Estimated by a model fitted to DFT

With surrogate r2SCAN+rVV10, we obtain for Fm-3m K2S(110) on Cmc21 Si2N2O(110) a work of separation of 1.51 J/m².
Calculations on Ca(111) in contact with MoO₂(−101) (tugarinovite type) with surrogate r2SCAN+rVV10 (remark: this method has passed no lab check, and failed one on pairs that react) yield a work of separation of 3.02 J/m².
Calculations on tetragonal CuAlTe₂(001)/tetragonal Cu₂CdSiTe₄(001) with surrogate r2SCAN+rVV10 yield a work of separation of 0.54 J/m².
With surrogate r2SCAN+rVV10, we obtain for hexagonal Tc(10-11)/orthorhombic BiNbO₄(010) (remark: this method failed a lab check: work of separation) a work of separation of 1.7 J/m².
Calculations on orthorhombic AlGaN₂(010) [wurtzite (10-10)]/orthorhombic Ca₂Sn(001) with surrogate r2SCAN+rVV10 yield a work of separation of 1.69 J/m².
With surrogate r2SCAN+rVV10, we obtain for hexagonal WC(10-10)/cubic NaI(110) (remark: this method failed a lab check: work of separation) a work of separation of 0.41 J/m².
Calculations on cubic ThSe(100)/cubic LiBr(100) with surrogate r2SCAN+rVV10 (remark: this method failed a lab check: work of separation) yield a work of separation of 0.46 J/m².
Calculations on cubic Nb₃Sn(111)/trigonal MgBr₂(0001) with surrogate r2SCAN+rVV10 (remark: this method failed a lab check: work of separation) yield a work of separation of 0.44 J/m².
With surrogate r2SCAN+rVV10, we obtain for P-3m1 CaMg2As2(10-11) on C2/c PrNbO4(22-1) a work of separation of 0.84 J/m².
Calculations on Im-3m Ta(110) on Cmc21 Bi2SiO5(100) with surrogate r2SCAN+rVV10 (remark: this method failed a lab check: work of separation) yield a work of separation of 4.26 J/m².
Calculations on I4/mcm BaTe2(101) on Fm-3m BaTe(100) with surrogate r2SCAN+rVV10 yield a work of separation of 0.47 J/m².
With surrogate r2SCAN+rVV10, we obtain for Pm-3m HoMg(100) on I4/mcm Zr2Si(101) a work of separation of 2.55 J/m².
With surrogate r2SCAN+rVV10, we obtain for F-43m GaSb(110) on P-4m2 AlInAs2(100) [zincblende (110)] a work of separation of 1.58 J/m².
Calculations on tetragonal Sn(100)/tetragonal CdSnP₂(110) with surrogate r2SCAN+rVV10 (remark: this method failed a lab check: work of separation) yield a work of separation of 0.88 J/m².
Calculations on cubic CaO(100)/tetragonal BiOBr(001) with surrogate r2SCAN+rVV10 yield a work of separation of 0.3 J/m².
Calculations on cubic V₃Ge(110)/orthorhombic Cr₃C₂(100) with surrogate r2SCAN+rVV10 yield a work of separation of 6.22 J/m².
Calculations on tetragonal YB₄(110)/hexagonal Ti₂InN(0001) with surrogate r2SCAN+rVV10 yield a work of separation of 4.5 J/m².
With surrogate r2SCAN+rVV10, we obtain for hexagonal AlTi₄N₃(0001)/cubic LaSn₃(111) a work of separation of 3.17 J/m².
Calculations on cubic ScRh₃(100)/cubic DyNiSb(100) with surrogate r2SCAN+rVV10 (remark: this method failed a lab check: work of separation) yield a work of separation of 3.52 J/m².
Calculations on tetragonal NbPd₃(001)/tetragonal TmOI(001) with surrogate r2SCAN+rVV10 (remark: this method failed a lab check: work of separation) yield a work of separation of 1.03 J/m².
Calculations on cubic ScSb(100)/hexagonal Os(0001) with surrogate r2SCAN+rVV10 yield a work of separation of 2.74 J/m².
With surrogate r2SCAN+rVV10, we obtain for tetragonal Ir₃Si(001)/cubic InTe(111) a work of separation of 2.5 J/m².
With surrogate r2SCAN+rVV10, we obtain for Pm-3m TmAu(100) on R-3m PdCoO2(0001) a work of separation of 5.49 J/m².
Calculations on cubic V₃Sb(100)/cubic SrTl(111) with surrogate r2SCAN+rVV10 yield a work of separation of 2.1 J/m².